Surrogate-model predictions for known or invented materials (not calculations).

[ML-r²SCAN] Rb₂CoVS₄ (#70): εs = 9